Estimated by a model fitted to DFT

## Ra (110) (Im-3m) deposited on YRh2 (111) (Fd-3m)
estimated r²SCAN+rVV10 results
work of separation: 1.7 J/m²

## Cd (0001) on a berlinite-structured GaPO4 (01−12) substrate
estimated r²SCAN+rVV10 results
remark: this method failed a lab check: a work of adhesion's change between two substrates
work of separation: 0.3 J/m²

## CrSi2 (10-10) (P6222) deposited on BaZrN2 (001) (P4/nmm)
estimated r²SCAN+rVV10 results
work of separation: 2.1 J/m²

## Ta2C (0001) (P-3m1) deposited on AuSn (10-10) (P63/mmc)
estimated r²SCAN+rVV10 results
work of separation: 3.3 J/m²

## TaGe2 (0001) (P6222) deposited on ZrN (100) (Fm-3m)
estimated r²SCAN+rVV10 results
work of separation: 2.2 J/m²

## CrB (010) (Cmcm) deposited on TaN (11-20) (P-6m2)
estimated r²SCAN+rVV10 results
work of separation: 5.2 J/m²

## V8N (100) (P42/mnm) deposited on CoSn2 (101) (I4/mcm)
estimated r²SCAN+rVV10 results
work of separation: 3.6 J/m²

## P63/mmc Ti2GaN(0001) on Pnna GeAsSe(001)
estimated r²SCAN+rVV10 results
remark: this method failed a lab check: work of separation
work of separation: 2.6 J/m²

## Sb (0001) (R-3m) deposited on ZnPdF6 (01-12) (R-3)
estimated r²SCAN+rVV10 results
remark: this method failed a lab check: work of separation
work of separation: 0.9 J/m²

## Pnma YF3(010) on F-43m ScNiSb(110)
estimated r²SCAN+rVV10 results
work of separation: 0.7 J/m²

## Hf (0001) (P63/mmc) deposited on K2Te (111) (Fm-3m)
estimated r²SCAN+rVV10 results
remark: this method failed a lab check: work of separation
work of separation: 0.7 J/m²

## KZnF3 (100) (Pm-3m) deposited on InGaSb2 (001) (P-4m2) [zincblende (100)]
estimated r²SCAN+rVV10 results
work of separation: 0.6 J/m²